crystal, symmetry, functional, resistivity times mean free path along worst axis [×10⁻¹⁶ Ω m²]
orthorhombic Al₃CaRu₂, Cmcm, ML-r²SCAN, 25